Estimated by a model fitted to DFT

Compound	Theory	Work of separation [J/m²]
C2/m As2Te3(001) on Pnma YFeO3(100)	ML-estimated r²SCAN+rVV10	0.61
Li(110) on NbC(100)	ML-estimated r²SCAN+rVV10	1.76